According to ML-r²SCAN+rVV10 with HSE06 band edges, I on S's site in Mn2SbP3S12 [P1] (remark: further charges may be stable) has a (+1/0) thermodynamic transition level above the valence band edge of 0.98 eV.
At the ML-r²SCAN level, AuCu<sub>2</sub>F<sub>12</sub>Rb<sub>3</sub> [P2<sub>1</sub>/c] (remark: without LO-TO splitting) shows a maximum zone-center phonon frequency (no LO-TO splitting) of 626 1/cm.
According to ML-HSE06, ordered Cd<sub>0.5</sub>Zn<sub>0.5</sub>O(010) [Pna2<sub>1</sub>] (from the bulk band edges) has a VBM depth below vacuum of 6.66 eV.
At the ML-r²SCAN level, the a-SiO<sub>2</sub>/a-HfO<sub>2</sub> interface with Na–Mg oxide interlayer (cation ratio 75:25) (remark: a learned potential made the glass; this method failed a lab check; the HfO2 is largely crystalline) shows a ΔV<sub>T</sub> of -1.325 V.
According to ML-r²SCAN, IrRb<sub>4</sub>Rh<sub>3</sub>S<sub>8</sub> [R-3m] has an electron band mass of 0.53 m0.
According to ML-r²SCAN and r²SCAN+rVV10, Cs<sub>2</sub>S<sub>4</sub>Si [C2/m] has a high-frequency dielectric constant of 3.54.
At the ML-r²SCAN with HSE06 band edges level, the GaP(110)–Ta<sub>5</sub>Si<sub>3</sub> interface (remark: this method failed a lab check) shows an n-type Schottky barrier height of 1.14 eV.
At the ML model of a dielectric-dependent hybrid with spin–orbit coupling level, SrSn0.75Ti0.25O3/La0.5Bi0.5ScO3 on SrSn0.75Ti0.25O3(001) (remark: this method failed a lab check) shows a ΔE<sub>v</sub> (SrSn<sub>0.75</sub>Ti<sub>0.25</sub>O<sub>3</sub> relative to La<sub>0.5</sub>Bi<sub>0.5</sub>ScO<sub>3</sub>) of -1.19 eV.
According to ML-r²SCAN+rVV10, the 1L-PtTe<sub>2</sub>/RuAl(110) interface has an unrelaxed interfacial cleavage energy of 1.86 J m⁻².
At the ML-r²SCAN+rVV10 level, ordered FeTe<sub>0.5</sub>Se<sub>1.5</sub> [P2<sub>1</sub>] shows a formation enthalpy of -0.21 eV atom⁻¹.
At the ML-r²SCAN+rVV10 level, the 1L-PtSe<sub>2</sub>/Pd(110) interface shows an unrelaxed interfacial cleavage energy of 1.77 J m⁻².
At the ML-r²SCAN+rVV10 with HSE06 band edges level, trigonal PtSe<sub>2</sub>(0001) on a trigonal Te(10-10) substrate (remark: this method failed a lab check) shows an n-type Schottky barrier height of 0.41 eV.
At the ML-HSE06 with spin–orbit coupling level, the junction between GaAs and In<sub>x</sub>Al<sub>1−x</sub>As (x = 0.3125) (substrate: InAs(110)) (remark: this method failed a lab check) shows a ΔE<sub>c</sub> (In<sub>0.3125</sub>Al<sub>0.6875</sub>As relative to GaAs) of 0.67 eV.
According to ML-r²SCAN+rVV10, amorphous C<sub>68</sub>H<sub>32</sub> (2.335 g/cm3) (remark: a learned potential made the glass) has a formation energy of 0.30 eV atom⁻¹.
At the ML-r²SCAN+rVV10 level, a neutral In vacancy in Bi3InS6 [Cmc21] (In-rich) shows a formation enthalpy of 3.47 eV.
At the ML model of a dielectric-dependent hybrid with spin–orbit coupling level, LaGa0.75Sc0.25O3/LaAl0.5Ga0.5O3 on La0.5Y0.5Ga0.25Sc0.75O3(001) (remark: this method failed a lab check) shows a ΔE<sub>c</sub> (LaAl<sub>0.5</sub>Ga<sub>0.5</sub>O<sub>3</sub> relative to LaGa<sub>0.75</sub>Sc<sub>0.25</sub>O<sub>3</sub>) of -0.74 eV.